Estimated by a model fitted to DFT

Pmmn TaNi3 (001)/Fm-3m SrO (100) interface by estimated r2SCAN+rVV10 (remark: this method failed a lab check: work of separation) -> interfacial work of separation 1 J m-2
P4/mmm TiAlN2 (001) [rock salt (100)]/Fm-3m SrS (100) interface by estimated r2SCAN+rVV10 (remark: this method failed a lab check: work of separation) -> interfacial work of separation 0.81 J m-2